- Li<sub>4</sub>Sm<sub>2</sub>PaSb<sub>2</sub>S<sub>10</sub> (space group Fdd2, No. 43): ML-DFT-r2SCAN electron effective mass 1.8 m_0
- C9H4N3OSeTl (space group P21/c): ML-r2SCAN+rVV10 electron effective mass 4 m_0
- CuScVO<sub>6</sub> (space group P2<sub>1</sub>2<sub>1</sub>2<sub>1</sub>, No. 19): ML-r2SCAN+U electron effective mass 6 m_0
- CuC<sub>5</sub>O<sub>3</sub>VH<sub>4</sub>S (space group C2, No. 5): ML-r2SCAN+rVV10 electron effective mass 7 m_0
- BaZnS<sub>2</sub> (space group P4<sub>2</sub>/m, No. 84): ML-r2SCAN+rVV10 electron effective mass 0.5 m_0
- Si<sub>12</sub>H<sub>14</sub>O<sub>2</sub> (space group P-1, No. 2): ML-r2SCAN+rVV10 electron effective mass 1.0 m_0
- La2SiO4Br2 (space group P-1): ML-r2SCAN+rVV10 electron effective mass 17 m_0
- CaHf<sub>2</sub>Zn<sub>2</sub>Bi<sub>2</sub>O<sub>10</sub> (space group P6<sub>3</sub>, No. 173): ML-DFT-r2SCAN electron effective mass 1.2 m_0
- CsRb<sub>2</sub>Mn<sub>3</sub>Cl<sub>9</sub> (space group R-3m, No. 166): ML-r2SCAN+U+rVV10 electron effective mass 5 m_0
- SbPO<sub>4</sub> (space group Pnma, No. 62): ML-r2SCAN+rVV10 electron effective mass 1.2 m_0
- C<sub>5</sub>H<sub>9</sub>N<sub>3</sub>S (space group P-1, No. 2): ML-DFT-r2SCAN electron effective mass 4 m_0
- Cs<sub>5</sub>AcLa<sub>2</sub>ZrNp<sub>2</sub>Se<sub>12</sub> (space group P1, No. 1): ML-r2SCAN+rVV10 electron effective mass 1.1 m_0